Approximate values from a learned model for possibly hypothetical materials (not calculations).

ML-r2SCAN+rVV10 run on amorphous Ta48Ga27Ge25 oxide (remark: a learned potential made the glass) finished: energy of formation = -2.47 eV/atom
ML-r2SCAN+rVV10 run on a-Ge₂₀As₃₀Te₂₀Se₃₀ (remark: a learned potential made the glass) finished: energy of formation = -0.01 eV/atom
ML-r2SCAN+rVV10 run on amorphous 29.2Li₂O·54SiO₂·13.1In₂O₃·3.6P₂O₅ (remark: a learned potential made the glass) finished: energy of formation = -2.55 eV/atom
ML-r2SCAN+rVV10 run on a-Si-Y-Al-O-N (cation ratio Si:Y:Al = 53:30:17, N/(N+O) = 0.15) (remark: a learned potential made the glass) finished: energy of formation = -2.98 eV/atom
ML-r2SCAN+rVV10 run on amorphous 71Bi₂O₃·23Ta₂O₅·6Y₂O₃ (remark: a learned potential made the glass) finished: energy of formation = -1.98 eV/atom
ML-r2SCAN+rVV10 run on amorphous 33.3Al₂O₃·50.7HfO₂·16TiO₂ (remark: a learned potential made the glass) finished: energy of formation = -3.44 eV/atom
ML-r2SCAN run on a-Ni₅₉W₁₇Si₄N₂₀ (remark: a learned potential made the glass) finished: energy of formation = 0.02 eV/atom
ML-r2SCAN+rVV10 run on amorphous H49C21Mg30 at 2.288 g/cm³ (remark: a learned potential made the glass) finished: energy of formation = -0.12 eV/atom
ML-r2SCAN+rVV10 run on amorphous 68.4SiO₂·27.6B₂O₃·3.9P₂O₅ (remark: a learned potential made the glass) finished: energy of formation = -2.75 eV/atom
ML-r2SCAN+rVV10 run on amorphous Ge51Sn39Si10 oxide (remark: a learned potential made the glass) finished: energy of formation = -1.79 eV/atom
ML-r2SCAN+rVV10 run on a-Ge₃₇Te₅₄Se₉ (remark: a learned potential made the glass) finished: energy of formation = 0.03 eV/atom
ML-r2SCAN+rVV10 run on amorphous 78SiO₂·11.6Nb₂O₅·10.4Ga₂O₃ (remark: a learned potential made the glass) finished: energy of formation = -2.78 eV/atom
ML-r2SCAN+rVV10 run on a-Sb₄₀Se₄₄S₁₆ (remark: a learned potential made the glass) finished: energy of formation = -0.19 eV/atom
ML-r2SCAN+rVV10 run on a-Ag₆As₄₅S₄₉ (remark: a learned potential made the glass) finished: energy of formation = -0.02 eV/atom
ML-r2SCAN+rVV10 run on amorphous 58.7SiO₂·20.7La₂O₃·12.7B₂O₃·8ZrO₂ (remark: a learned potential made the glass) finished: energy of formation = -3.22 eV/atom
ML-r2SCAN+rVV10 run on a-ZrO₁.₂₈₆N₀.₄₇₆ (remark: a learned potential made the glass) finished: energy of formation = -3.08 eV/atom
ML-r2SCAN+rVV10 run on amorphous As76Ga15Sn9 oxide (remark: a learned potential made the glass) finished: energy of formation = -1.60 eV/atom
ML-r2SCAN+rVV10 run on a-Al₅₈H₄₂ (mass density 2.207 g cm⁻³) (remark: a learned potential made the glass) finished: energy of formation = 0.02 eV/atom
ML-r2SCAN+rVV10 run on amorphous 32.5Y₂O₃·46.4HfO₂·21.2ZrO₂ (remark: a learned potential made the glass) finished: energy of formation = -3.77 eV/atom
ML-r2SCAN+rVV10 run on Hf₉₂Si₈ metallic glass (mass density 3.146 g cm⁻³) (remark: a learned potential made the glass) finished: energy of formation = 0.25 eV/atom
ML-r2SCAN+rVV10 run on amorphous 64SiO₂·36ZrO₂ (remark: a learned potential made the glass) finished: energy of formation = -3.18 eV/atom
ML-r2SCAN+rVV10 run on amorphous Ge6Se90Si4 (remark: a learned potential made the glass) finished: energy of formation = -0.01 eV/atom
ML-r2SCAN+rVV10 run on amorphous 77.3SiO₂·14.1Al₂O₃·8.6La₂O₃ (remark: a learned potential made the glass) finished: energy of formation = -3.14 eV/atom
ML-r2SCAN+rVV10 run on amorphous 65.9SiO₂·15.6B₂O₃·18.5ZrO₂ (remark: a learned potential made the glass) finished: energy of formation = -2.95 eV/atom
ML-r2SCAN+rVV10 run on amorphous Al72La28 oxynitride with 43% N (remark: a learned potential made the glass) finished: energy of formation = -2.49 eV/atom
ML-r2SCAN+rVV10 run on a-Ga₅₂Si₄₈ (mass density 2.662 g cm⁻³) (remark: a learned potential made the glass) finished: energy of formation = 0.23 eV/atom
ML-r2SCAN+rVV10 run on amorphous 44.2B₂O₃·22.5Nb₂O₅·33.3CaO (remark: a learned potential made the glass) finished: energy of formation = -2.80 eV/atom
ML-r2SCAN+rVV10 run on amorphous Sn47Mg19Zn19Si15 oxide (remark: a learned potential made the glass) finished: energy of formation = -2.11 eV/atom
ML-r2SCAN+rVV10 run on amorphous 69.4SiO₂·17.6Bi₂O₃·12.9ZnO (remark: a learned potential made the glass) finished: energy of formation = -2.41 eV/atom
ML-r2SCAN+rVV10 run on amorphous 67MgO·33GeO₂ (remark: a learned potential made the glass) finished: energy of formation = -2.47 eV/atom
ML-r2SCAN+rVV10 run on amorphous 47.9In₂O₃·17.4Ga₂O₃·34.7MgO (remark: a learned potential made the glass) finished: energy of formation = -2.02 eV/atom
ML-r2SCAN+rVV10 run on a-Ge₄₇Sb₁₉Se₂₂S₁₂ (remark: a learned potential made the glass) finished: energy of formation = -0.03 eV/atom